At the ML-r²SCAN level, strontium zinc tantalate (space group P-1, triclinic) shows a minimum lattice thermal conductivity of 1.2 W/(m K). At the ML-r²SCAN level, Ag1 Nb3 O8 (space group C2/c, monoclinic) shows a minimum lattice thermal conductivity of 1.2 W/(m K). According to ML-r²SCAN, S2 Tl1 Yb1 (space group R-3m, rhombohedral) has a minimum lattice thermal conductivity of 0.46 W/(m K). According to ML-r²SCAN, CdSiSb2 (space group I-42d) has a minimum lattice thermal conductivity of 0.49 W/(m K).